Rough figures, taken from calculations and perturbed at random

When Ba_Hf-Lu_Hf in monoclinic HfO2 is calculated with approximate hybrid DFT (HSE06) (remark: the host may rearrange around Ba_Hf–Lu_Hf(-1); the host may rearrange around Ba_Hf(0)), the pair binding energy (energy cost of separating the pair) for (Ba_Hf–Lu_Hf)⁻ formed from Ba_Hf⁰ + Lu_Hf⁻ is 0.06 eV.